Estimates for ideal, clean interfaces

cubic Sr3SnO(100) covered by tetragonal Ti2N(110) by surrogate r²SCAN+rVV10 → W_sep 2.02 J/m2
orthorhombic ZnGeN2(100) covered by hexagonal TaB2(10-12) by surrogate r²SCAN+rVV10 (remark: this method failed a lab check: work of separation) → W_sep 2.51 J/m2
interface between Pt3Sn(111) and C49-structured HfSi2(101) by surrogate r²SCAN+rVV10 (remark: this method has passed no lab check, and failed one on pairs that react) → W_sep 3.35 J/m2
cubic ZrN(100) covered by cubic Sc3InN(110) by surrogate r²SCAN+rVV10 → W_sep 1.77 J/m2